Estimates, from a fitted model

Columns: ML-estimated volume per atom [Å³]; ML-estimated shear modulus [GPa]; ML-estimated Debye characteristic temperature [K]
CaRe₂H₂O₉ [P1̄], 13.40, 19.7, 277
Cu₃Sn₄, 19.66, 32.4, 256
Ca₂B₅Ag₂ClO₁₀, 11.78, 35.5, 428
GeAu3, 17.03, 19.6, 146
Cs3La6BCl24, 29.5, 11.1, 194
C₁₅.₉₆O₀.₀₄H₈Br₈GaS₄Se₈, 19.15, 5.4, 161
AlCH₁₀Mo₂, 8.42, 25.1, 425
La₃YP₃, 26.2, 37.0, 279
K₂LiAsO₄, 15.24, 17.4, 330
Tb₂NCl₃ [Ibam], 22.2, 24.4, 241
Na₄GeS₄, 22.6, 12.1, 277
Na₂AuCo, 21.4, 14.2, 185
MnGa3, 15.69, 56, 357
Cl₂GaH₁₁O₆, 10.50, 10.7, 324
K₅SiBi₃, 37.5, 8.5, 144
TlS₃, 25.1, 9.4, 156
VCuSe₂Ag₇, 17.98, 23.6, 181
MnH₅C₅ICl, 14.38, 6.9, 204
SrIn₂Pt₂, 22.5, 29.4, 192
CaGa₂H₁₃N₃, 10.35, 11.9, 345
Rb₂Ca₃As₄H₄O₁₂, 14.89, 19.1, 296
CaZr₀.₀₁Ce₀.₉₉C₂O₆F [C2/c], 11.77, 42.6, 455
C₄H₇.₆F₀.₄O₃N₂, 8.75, 9.0, 356
TmAl₂SbO₆, 11.28, 75, 506
KNa₄C₆SN₃O₃, 16.14, 11.5, 291
Sr₂Tl₂S₃O₁₂, 14.84, 19.6, 272
Pb₇W₃S₆ClF₁₅, 18.58, 16.1, 175
Cs₂Si₂WS₅O₄, 24.0, 13.1, 208
Gd₀.₈₅Y₀.₁₅ZnPO, 16.89, 56, 361
Cs₂DyBr₅, 39.0, 6.6, 121
Rb₂TaTlS₄ [Fddd], 30.6, 7.9, 135
NdFeAsO₀.₉₆F₀.₀₄, 16.94, 48.6, 319